La3Ga5O12 (Ia-3d), neutral Ga vacancy, Ga-rich by ML-DFT-r2SCAN -> defect formation enthalpy ΔHf 8.74 eV
HfZr3N (Pmn2_1, orthorhombic), neutral nitrogen-site vacancy (V_N), nitrogen chemical potential at its upper limit by ML-DFT-r2SCAN -> defect formation enthalpy ΔHf 4.25 eV
La4CuN2 (Cmcm), neutral N vacancy, N-rich by ML-DFT-r2SCAN -> defect formation enthalpy ΔHf 3.34 eV
MoGe3P5 (P6_3/mmc, hexagonal), neutral germanium-site vacancy (V_Ge), germanium chemical potential at its upper limit by ML-r2SCAN+rVV10 -> defect formation enthalpy ΔHf 1.68 eV